Estimates, from a fitted model

# ML-estimated Young modulus [GPa]; ML-estimated volume per atom [Å³/atom]; ML-estimated highest phonon frequency [cm⁻¹]; ML-estimated Debye temperature θ_D [K]; ML-estimated thermal conductivity λ [W/(m K)]
Mo₅Ta: 323 15.87 258 416 124
Nd₂Fe₉.₅₁Cr₇.₄₉C₀.₇₁: 165 13.52 422 376 4.28
BaFe2AsP: 123 19.24 362 343 2.94
BeRh: 276 10.53 457 538 124
Ni₅Ge₀.₃Si₂.₇: 185 11.35 415 433 17.5
Cd₄P: 52 23.0 226 170 13.4
Fe3.3Sn0.95As0.05: 136 13.72 277 320 11.6
Er0.94Lu0.06: 70 30.5 136 187 9.3
Si2As2O: 58 20.2 802 304 7.1
TiZrAsO: 185 14.85 468 403 4.68
LaAl₀.₆₉Ni₄.₃₁ (space group P6/mmm): 151 14.82 320 367 25.0
F (fluorine): 8.9 15.15 1108 157 2.33
Zn₆Ni₁₆In₇: 132 13.58 251 293 36.2
Ga₂Nb: 204 16.36 285 390 15.7
Fe₃C₂: 252 9.00 759 545 14.5
O6F7N2Cl: 13.4 13.65 1911 193 1.17
Cu₀.₃Rh₀.₇: 262 13.28 255 424 74
Pb₅N₁₀As₂: 53 17.28 1170 206 3.10
Lu2Hf2O7: 245 12.70 809 444 1.78
Ag₂S₀.₉₄Se₀.₀₆: 27.4 19.26 294 146 0.287
Sr8Bi4H2O: 57 29.7 530 198 1.07
Pt₀.₆₈Cu₀.₃₂: 203 14.08 220 289 63
VTiSn (space group Im-3m): 148 17.55 295 334 5.8
Ta₂V₃.₂₁Si₀.₇₉: 263 14.88 422 392 12.2
GaCuMgSe₃: 61 23.0 317 251 1.71
HgCs₂Ge₃Se₈: 25.7 31.2 318 145 0.458
BaMoGeO5 (space group C2/c): 122 14.36 870 387 3.18
RuNb₂N: 312 13.33 572 412 17.5
ZrGd₂GeO₇: 185 12.76 822 457 1.73
H₅Br₂NO₅: 17.0 12.40 3513 216 1.03
Ta₄Lu₃Li₃O₁₆: 162 11.90 858 378 2.58
Lu8Pb3: 80 27.1 147 178 8.2